# Neural-network predictions for real and hypothetical materials (not calculations)

Calculations on a neutral Nb vacancy in Ba2NbN3 (C2/c) (Nb-rich) with ML-r2SCAN meta-GGA yield a net magnetic moment change Δμ of 1.05 Bohr magnetons.
Calculations on F<sub>6</sub>NaPTl<sub>2</sub> (Fm-3m) with ML-r²SCAN + SOC yield an energy separation of the spin-split valence bands of 0.00 meV.
Calculations on indium oxybromide (Pmmn) with ML-r²SCAN+rVV10 yield a vibrational contribution to the free energy at 600 K of -133 meV/atom.
Calculations on BiSc3Se6 (P21/m) (at 300 K) with ML-r2SCAN meta-GGA yield an anharmonic phonon line width in % of frequency (heat-capacity-weighted average) of 3.70.